ML estimates for real and hypothetical materials (not first-principles results).

crystal & space group & system & functional & phononic thermal diffusivity [mm²/s] \\
\hline
monoclinic Gd$_2$O$_{12}$W$_3$ & - & at a temperature of 300 K & ML-DFT-r2SCAN & 0.75 \\
O$_6$PdSiSr$_2$ & No. 225 & at a temperature of 300 K & ML-DFT-r2SCAN & 2.52 \\
BaLaNaTe$_3$ & No. 63 & at a temperature of 300 K & ML-r2SCAN+rVV10 & 1.11 \\
ordered Mg$_{0.5}$Cd$_{0.5}$Fe$_2$O$_4$ & No. 216 & at a temperature of 300 K & ML-r2SCAN+rVV10 & 3.89 \\
HfMg4Ta4O14 & Fd-3m & at 300 K & ML-DFT-r2SCAN & 1.18 \\
Sr2MnGe2O8 & C2/m & at 300 K & ML-r2SCAN+U & 2.80 \\
AgPRb$_2$ & No. 63 & at a temperature of 300 K & ML-r2SCAN+rVV10 & 1.01 \\
LuAgTe2O8 & I-4 & at 300 K & ML-DFT-r2SCAN & 0.76 \\
Rb2ZrSc2Se3S3 & P1 & at 300 K & ML-DFT-r2SCAN & 1.24 \\
CuInP$_2$Se$_6$ & No. 163 & at a temperature of 300 K & ML-r2SCAN+rVV10 & 0.70 \\
AlCr$_4$CuSe$_8$ & No. 216 & at a temperature of 300 K & ML-DFT-r2SCAN & 5.5 \\
Co$_8$O$_{23}$Sr$_8$ & No. 42 & at a temperature of 300 K & ML-r2SCAN+U & 0.82 \\
AsInS$_3$Se & No. 1 & at a temperature of 300 K & ML-r2SCAN+rVV10 & 1.56 \\
PPbS & No. 14 & at a temperature of 300 K & ML-DFT-r2SCAN & 0.94 \\
O$_9$PdRuSr$_3$Y & No. 12 & at a temperature of 300 K & ML-DFT-r2SCAN & 0.93 \\
As$_2$InK$_2$Li & No. 64 & at a temperature of 300 K & ML-DFT-r2SCAN & 1.37 \\